Rough figures, taken from calculations and perturbed at random

Crystal, Symmetry, System, Method, Remark, Result
"Hf0.5Zr0.5O2 in hafnia's polar orthorhombic form, with Hf and Zr in alternate (001) planes", -, single O vacancy and the Y-on-Hf substitution side by side, approximate HSE06, -, neutral complex dissociation energy 4.14 eV
La2O3, P-3m1, "Ge migration by the vacancy mechanism, hexagonal, on La's site, paired with a vacancy of La, charge -2", approximate r2SCAN, "The lowest form's or the saddle's largest moves, in the smaller cell and then in HSE06, add up to over 0.8 Å, so HSE06's value is less sure", activation energy for migration (within the (0 0 1) plane) 2.28 eV
ferroelectric orthorhombic HfO2, -, Ti_Hf-V_Hf complex, approximate HSE06, the host may rearrange around Ti_Hf–v_Hf(0); the host may rearrange around Ti_Hf–v_Hf(-1); Ti_Hf–v_Hf can rearrange into a lower defect, location of ε(0/-1) above the valence band edge 1.39 eV
theta-Al2O3, C2/m, N on the O sublattice adjacent to N occupying one O site, approximate HSE06, -, pair binding energy (N_O(-1) + N_O(-1) → N_O–N_O(-2)) -0.94 eV
h-BN, P63/mmc, C_B-Si_B complex, approximate HSE06, -, reaction energy gain for C_B(+1) + Si_B(+1) → C_B–Si_B(+2) -1.31 eV
monoclinic ZrO2, P21/c, Ca on the Zr sublattice and one Ca atom in place of a host Zr atom side by side, approximate HSE06, the host may rearrange around Ca_Zr–Ca_Zr(-1); the host may rearrange around Ca_Zr–Ca_Zr(-2), -1/-2 charge-state transition energy above the VBM 0.94 eV
alpha-quartz SiO2, P3221, Al_Si substitutional defect and substitutional B on the Si site on neighbouring sites, approximate HSE06, -, defect-pair binding energy for Al_Si(-1) + B_Si(0) → Al_Si–B_Si(-1) 0.74 eV
silicon, -, As_Si-S_Si pair, approximate HSE06, -, complex binding energy for total charge +1 1.05 eV
4H-SiC, -, C_Si-C_Si pair, approximate HSE06, -, binding energy for C_Si(0) + C_Si(0) + 2 h⁺ → C_Si–C_Si(+2) 0.23 eV
rhombohedral LaAlO3, -, nearest-neighbour configuration of Si at a site normally held by Al and a vacant La site, approximate HSE06, the host may rearrange around Si_Al–v_La(+1), binding energy associated with Si_Al(+1) + v_La(0) → Si_Al–v_La(+1) 0.27 eV
wurtzite AlN, -, empty N lattice site paired with Ca at a site normally held by Al at nearest-neighbour distance, approximate HSE06, -, 0/-1 level relative to the VBM 4.84 eV
hexagonal GaN, -, O substituting for N adjacent to Li at a site normally held by Ga, approximate HSE06, -, thermodynamic charge transition level (0/-1) from the valence band 0.49 eV
zinc-blende GaAs, F-43m, vacancy of As next to interstitial H, approximate HSE06, v_As–H_i can rearrange into a lower defect; v_As can rearrange into a lower defect, binding energy of the 0 complex 1.94 eV
bixbyite In2O3, Ia-3, "extra, interstitial fluorine atom", approximate HSE06, F_i(+1) can rearrange into a lower defect; F_i can rearrange into a lower defect, thermodynamic charge transition level (+1/0) from the valence band 0.14 eV
TiO2, P42/mnm, "migration of interstitial Zr, rutile, charge +4", approximate r2SCAN, "In r2SCAN a form with the displaced host atom further from the guest, or the host further rearranged, lies up to 0.5 eV below the lowest compact form", hopping barrier for long-range diffusion (along [0 0 1]) 1.38 eV
wurtzite ZnO, -, Li_Zn substitutional defect immediately neighbouring Li substituting for Zn, approximate HSE06, Li_Zn probably holds its hole too weakly here, binding energy (positive if they attract) (Li_Zn(-1) + Li_Zn(-1) → Li_Zn–Li_Zn(-2)) -0.88 eV